Machine-learning estimates, not calculations

monoclinic HfO2, complex of an Ag_Hf substitution and Be on the Hf site
functional: surrogate HSE06
binding energy (attraction positive) for Ag_Hf(-1) + Be_Hf(-2) → Ag_Hf–Be_Hf(-3): 0.81 eV

4H-silicon carbide, substitutional S on the C site paired with a vanadium interstitial defect
functional: ML-HSE06
binding energy (positive if they attract) (S_C(+2) + vanadium_i(+1) → S_C–vanadium_i(+3)): -0.83 eV